Surrogate-model predictions

| Compound | Theory | Remark | Ideal work of separation [J/m^2] |
|---|---|---|---|
| P4/mmm SrNb4O6(001) on I4/mmm Sr4P2O(001) | estimated r²SCAN+rVV10 | this method failed a lab check: work of separation | 1.56 |
| trigonal La2O3(01-11) deposited on Li2Te(111) | estimated r²SCAN+rVV10 | - | 0.7 |
| P4/mbm V3B2(100) on I-42d AgGaS2(101) | estimated r²SCAN+rVV10 | this method failed a lab check: work of separation | 3.04 |
| hexagonal Si3N4(10-10) deposited on HfGeTe4(010) | estimated r²SCAN+rVV10 | - | 0.45 |
| Cmcm YSi(001) on Pn-3m Cu2O(111) | estimated r²SCAN+rVV10 | this method failed a lab check: work of separation | 2.37 |
| P-1 Te3SeO8(001) on R-3m RbDyS2(10-11) | estimated r²SCAN+rVV10 | - | 0.4 |
| ZrTe3(001) deposited on Re(0001) | estimated r²SCAN+rVV10 | - | 1.75 |
| Ni(100) deposited on InF3(10-14) | estimated r²SCAN+rVV10 | this method failed a lab check: work of separation | 1.68 |
| HfC(100) deposited on GeS(100) | estimated r²SCAN+rVV10 | this method failed a lab check: work of separation | 0.77 |
| Ta(110) deposited on SrTe(100) | estimated r²SCAN+rVV10 | this method failed a lab check: work of separation | 1.21 |
| Pt(111) deposited on RbNdS2(10-14) | estimated r²SCAN+rVV10 | this method failed a lab check: work of separation | 1.35 |
| F-43m HfPdSn(110) on Fm-3m SrCl2(110) | estimated r²SCAN+rVV10 | - | 0.73 |
| ScB12(100) deposited on SrWO4(112) | estimated r²SCAN+rVV10 | this method failed a lab check: work of separation | 1.06 |
| PdGa(100) deposited on Ir(100) | estimated r²SCAN+rVV10 | - | 3.91 |
| NaMgF3(001) deposited on Sr2Nb2O7(010) | estimated r²SCAN+rVV10 | - | 0.86 |
| P21/m TaSe3(10-1) on Imm2 Cu2GeTe3(101) | estimated r²SCAN+rVV10 | - | 0.33 |
| AgCu2PS4(010) deposited on BaMg2Bi2(10-11) | estimated r²SCAN+rVV10 | - | 0.51 |
| ScPt3(111) deposited on YPt2(111) | estimated r²SCAN+rVV10 | - | 3.87 |
| Pca21 HfO2(100) on I41/a ZrGeO4(001) | estimated r²SCAN+rVV10 | - | 2.5 |
| TmTl(110) deposited on Ag2BaS2(0001) | estimated r²SCAN+rVV10 | this method failed a lab check: work of separation | 1.52 |
| PdCoO2(0001) deposited on BaMoO4(101) | estimated r²SCAN+rVV10 | this method failed a lab check: work of separation | 1.19 |
| CaO(100) deposited on Sr2Nb2O7(010) | estimated r²SCAN+rVV10 | - | 0.68 |
| SrHg(111) deposited on SeO2(100) | estimated r²SCAN+rVV10 | this method failed a lab check: work of separation | 2.17 |
| LuMg(100) deposited on NbAs2(20-1) | estimated r²SCAN+rVV10 | - | 3.23 |